Estimates, from a fitted model

Table. ML-estimated elastic stiffness constant C13 [GPa].
CdP = 45.3